pretty sure the ML-estimated transverse sound velocity of SiH₆C₂S is 1917 m/s